Machine-learning estimates, not calculations

surrogate r2SCAN+rVV10 run on CdZnTe2(100) [zincblende (110)] grown on MgF2(110) finished: interface separation energy = 0.52 J/m²